Estimated by a model fitted to DFT

According to surrogate r²SCAN+rVV10, the cadmium chloride (0001)/barium fluoride (111) interface has a work of separation of 0.22 J/m².

At the surrogate r²SCAN+rVV10 level, the thorium(110)/dicalcium silicide (011) interface (remark: this method failed a lab check: work of separation) shows a work of separation of 1.31 J/m².